Estimates, from a fitted model

For each compound: ML-estimated formation enthalpy [eV/atom]; ML-estimated Debye characteristic temperature [K]
RbTe3Mo | -0.50 128
YbAl2Cd2Pt4 | -0.84 233
Ba(MgN)2 | -0.85 447
FeCo2SnS4 | -0.52 326
TmP | -1.74 345
Rb3ScH6 | -0.38 252
PF3 | -2.43 160
Cu9Eu2Ge | -0.20 266
Nd0.8Sr0.2CoO2.985 | -2.51 491
Ca3VCl11 | -2.08 208
CsF2 | -2.02 143
FeH2 | 0.00 640
HoH1.12O0.88 | -2.33 390
K0.8Ag0.2C4O3N2H4Br | -0.62 223
FeBrO4 | -0.53 306
BiSCl0.9I0.1 | -0.67 162